Machine-learning estimates, not calculations

surrogate HSE06 run on α-Al2O3, Ca on Al's site next to interstitial F (remark: shallow levels aren't counted) finished: ε(+1/0) above the valence band maximum = 0.57 eV
surrogate HSE06 run on 2H-WS2 (P63/mmc), Lu at a site normally held by W and the La_W substitutional defect on neighbouring sites (remark: shallow levels aren't counted) finished: thermodynamic -2/-3 level above the valence band = 1.45 eV
ML-estimated DFT-HSE06 run on 4H-silicon carbide, complex of an In-on-C substitution and a vanadium-on-Si substitution finished: binding energy Eb (positive = bound) for EF at the CBM = 0 eV
ML-estimated HSE06 run on β-Si3N4, vacant N site and a single Sn atom replacing Si side by side finished: complex binding energy, Sn_Si(0) + v_N(+3) → Sn_Si–v_N(+3) = 0.86 eV
surrogate HSE06 run on hexagonal GeO2, interstitial Na beside a W_Ge substitution finished: complex binding energy with E_F at mid-gap = -0.54 eV
ML-predicted HSE06 run on β-Ga2O3, 1NN complex of Ca on the Ga sublattice with the Cu_Ga substitutional defect finished: equilibrium binding energy at the conduction band's bottom = -0.66 eV
ML-HSE06 run on silicon, Ag_Si-Bi_Si complex (remark: shallow levels aren't counted) finished: thermodynamic 0/-1 level above the valence band = 0.74 eV
estimated HSE06 run on antiferrodistortive SrTiO3, single Lu atom replacing Sr as a nearest neighbour of the Al-on-Ti substitution finished: fixed-charge binding energy for Al_Ti(-1) + Lu_Sr(+1) → Al_Ti–Lu_Sr(0) = -0.09 eV
ML-predicted HSE06 run on crystalline InGaZnO4, with Ga and Zn ordered in rows, Be occupying one In site immediately neighbouring Ca occupying one Ga site finished: energy released by the reaction Be_In(+1) + Ca_Ga(0) → Be_In–Ca_Ga(+1) = 1.19 eV
ML-estimated r2SCAN run on AlN (P63mc), interstitial platinum diffusion, wurtzite, charge +2 finished: migration barrier = 1.59 eV
surrogate HSE06 run on rock-salt MgO, C on Mg's site next to interstitial Li (remark: shallow levels aren't counted) finished: energy of the +3/+1 transition above the valence band top = 3.74 eV
estimated HSE06 run on HfSiO4 (I41/amd), Ba atom occupying a Si site paired with a vacancy on the O site finished: binding energy of the pair in charge state +3 = 2.77 eV
surrogate HSE06 run on ZrO2 (P21/c), Pt migration by the interstitial mechanism, monoclinic, charge +4 finished: long-range migration barrier = 3.49 eV
ML-HSE06 run on diamond, Cr interstitial in the first coordination shell of a single O atom replacing C finished: reaction energy gain for O_C(-1) + Cr_i(0) → O_C–Cr_i(-1) = 5.66 eV
ML-HSE06 run on bixbyite Sc2O3, N at an O site paired with a Ti atom occupying a Sc site (remark: shallow levels aren't counted) finished: ε(-1/-2) referenced to the valence band edge = 5.41 eV
surrogate HSE06 run on ferroelectric orthorhombic HfO2, Sr on Hf's site next to interstitial Ni finished: reaction energy gain for Sr_Hf(-2) + Ni_i(0) → Sr_Hf–Ni_i(-2) = 0.43 eV
ML-HSE06 run on cubic InP (F-43m), Li_i interstitial beside a P atom occupying an In site finished: defect-pair binding energy for P_In(0) + Li_i(+1) → P_In–Li_i(+1) = 0.46 eV
estimated HSE06 run on wurtzite ZnO, Mg_Zn substitutional defect paired with the C interstitial at nearest-neighbour distance finished: charge-neutral pair binding energy = 0.11 eV
ML-HSE06 run on wurtzite GaN, +2 state of diffusing Zr interstitials finished: hopping barrier for long-range diffusion = 1.89 eV
estimated r2SCAN run on zircon, ZrSiO4, interstitial La atom in the +3 charge state finished: hopping barrier for long-range diffusion = 1.27 eV
surrogate r2SCAN run on Y2O3 (Ia-3), B migration by the interstitial mechanism, bixbyite, charge -1 finished: migration barrier = 1.54 eV
ML-predicted HSE06 run on rhombohedral LaAlO3, vacant aluminum site beside beryllium on the lanthanum site (remark: shallow levels aren't counted) finished: location of ε(-1/-2) above the valence band edge = 1.25 eV
surrogate HSE06 run on zinc-blende GaAs (F-43m), N on As's site next to Ta on Ga's site (remark: shallow levels aren't counted) finished: thermodynamic charge transition level (+1/0) from the valence band = 0.66 eV
surrogate r2SCAN run on La2O3 (P-3m1), Sn migration by the interstitial mechanism, hexagonal, charge +2 finished: migration barrier = 1.17 eV